Approximate values: calculated results with some random noise added.

For a Na–vacancy defect pair (Na_Mg–V_O) in MgO (Fm-3m), the binding energy Eb ((Na_Mg-V_O) (q = 0) from Na_Mg (q = -1) + V_O (q = +1), energy released on pairing) at the approximate r2SCAN meta-GGA level of theory is about 0.17 eV.
Next is a sulfur divacancy (V_S–V_S) in tungstenite (WS₂) (P6₃/mmc), where approximate r2SCAN meta-GGA puts the binding energy Eb ((V_S-V_S) (q = 0) from V_S (q = 0) + V_S (q = 0), energy released on pairing) at 0.10 eV.
Our approximate HSE06 hybrid DFT estimate of the binding energy Eb (EF = Ev + Eg/2, energy released on pairing) for a vacancy–H defect pair (V_O–Hᵢ) in zircon-type HfSiO₄ (remark: the atom fills the vacancy) is 1.83 eV.
For a system consisting of a C–Ge defect pair (C_O–Ge_Al) in α-Al₂O₃ (R-3c), the approximate r2SCAN meta-GGA binding energy Eb ((C_O-Ge_Al) (q = 0) from C_O (q = -1) + Ge_Al (q = +1), energy released on pairing) is about 1.86 eV.
Turning to an O–O defect pair (Oᵢ–Oᵢ) in monoclinic ZrO₂ (P2₁/c), the approximate HSE06 hybrid DFT binding energy Eb (EF = Ev + Eg/2, energy released on pairing) amounts to about -0.05 eV.
